# Neural-network predictions for materials that may not exist

formula, functional, remark, work of interfacial separation per unit area [J/m^2]
Tl(0001) on Sn-ended CaSnO3(010) (orthorhombic perovskite structure), ML-r2SCAN+rVV10, this method failed a lab check, 0.93